{"compound": "NaCaF3", "space_group": "P-4m2", "method": "ML-r2SCAN meta-GGA", "electronic permittivity": 1.94}
{"compound": "LiCdAlTe3", "space_group": "I-42d", "method": "ML-r2SCAN meta-GGA", "electronic permittivity": 6.13}
{"compound": "InRhF6", "space_group": "R-3", "method": "ML-HSE06 hybrid DFT", "electronic permittivity": 2.66}
{"compound": "K2Ba2Te3", "space_group": "I4/mmm", "method": "ML-r2SCAN meta-GGA", "electronic permittivity by r2SCAN": 4.44}